Calculated results with some random noise added

## monoclinic HfO2 (P21/c), single N interstitial and an extra N atom between lattice sites on neighbouring sites
approximate HSE06 results
remark: N_i–N_i(+6) may not be converged
+6/+4 thermodynamic level (from VBM): 0.52 eV

## Hf0.5Zr0.5O2 in hafnia's polar orthorhombic form, with Hf and Zr in alternate (001) planes, N_O substitution paired with Y at a Zr site
approximate HSE06 results
ε(+1/0) above the valence band maximum: 1.87 eV